These calculated values have been blurred a little, so none is exact.

Within the approximate r2SCAN (Ansatz, on VASP's structure) approximation, the segregation energy E_seg from the bulk for substitutional S on Si site 2 (5 Ti and 3 Si neighbors) in the film of the amorphous Ti0.50Si0.50/Si contact (sample 1) takes the value about -1.65 eV.
The entry for the gallium-gallium pair (Ga_Al–Ga_Al) in theta-aluminum oxide records the approximate hybrid DFT (HSE06) binding energy E_b (isolated defects minus complex) for neutral pair from neutral constituents as 0.1 eV.
We consider the Si0.75Ge0.25/Si(001) heterojunction with Tl on an interfacial Ge or Si site (0.84×10¹⁴/cm²) (remark: the alloy is an ordered stand-in), for which the approximate DFT (r2SCAN) interface segregation energy with respect to a bulk-like site in Si0.75Ge0.25 is about 0.07 eV.
The approximate DFT (r2SCAN) binding energy E_b (isolated defects minus complex) for B_Mg^{+} + Va_Mg^{-} ⇌ (B_Mg-Va_Mg)^{0} for the boron-vacancy pair (B_Mg–Va_Mg) in magnesium oxide (Fm-3m) is 1.7 eV.
The ideal work of separation obtained with approximate r2SCAN+rVV10 for a film of P42/mnm CoF2(100) on Pnma BaSi2O5(100) is about 0.9 J/m2.
For the binding energy E_b (isolated defects minus complex) for Cl_Se^{+} + Re_W^{+} ⇌ (Cl_Se-Re_W)^{2+} of the chlorine-rhenium pair (Cl_Se–Re_W) in 2H-tungsten diselenide (P63/mmc) (remark: the donor level of Re_W is probably too deep), approximate hybrid DFT (HSE06) yields about -0.95 eV.
